Crystal; Space group; System; Method; Remark; Result
Fm-3m PbS(110) on Fm-3m LiBr(100), fit 2; -; -; ML-r2SCAN+rVV10 with HSE06 band edges; -; ΔEv (film relative to the substrate) 2.26 eV
Ru(0001) on top of PdSi(111); -; -; ML-r2SCAN+rVV10; this method failed a lab check; work of separation W_sep 4.05 J/m2
trigonal La4GeCN4O4; P-3m1; -; ML-r2SCAN meta-GGA; without LO-TO splitting; highest-frequency Γ mode without LO–TO splitting 2168 cm^-1
monoclinic Zn2SiF8; Pc; -; ML-r2SCAN meta-GGA; -; effective hole mass 6.8 m_0
film of amorphous Ga0.6Si0.4O1.7 on GaN; -; -; ML-r2SCAN with hybrid band edges; "a learned potential made the glass; this method failed a lab check"; CBO (insulator relative to the semiconductor) 1.66 eV
cubic ZnS; F-43m; S vacancy; ML-r2SCAN with HSE06 band edges; further charges may be stable; trap level Et − Ev (+1/0) 1.69 eV
triclinic BiMoO4; P-1; -; ML-r2SCAN+rVV10; -; shear elastic modulus 52 GPa
Im-3m W(110) on Pnma GdGaO3(110); -; -; ML-r2SCAN+rVV10 with HSE06 band edges; "this method failed a lab check; 4f levels left out"; Ec − EF at the interface 2.10 eV
tetragonal Ba2DyGa6Ag2Ge; P-42m; -; ML-r2SCAN meta-GGA; -; ΔEf -0.46 eV/atom
interface of InAlP (In fraction 0.3125) with In0.3125Al0.6875As0.125P0.875 (substrate: GaP0.8125Sb0.1875(110)); -; -; ML-HSE06+SOC; this method failed a lab check; ΔEc (second layer relative to the first layer) -0.01 eV
monoclinic Zn3Te2S; P2_1; -; ML-r2SCAN+rVV10; -; bulk modulus 60 GPa
amorphous As12Si15Te64Se9; -; -; ML-r2SCAN+D3; a learned potential made the glass; predicted Eg excluding tail states 1.15 eV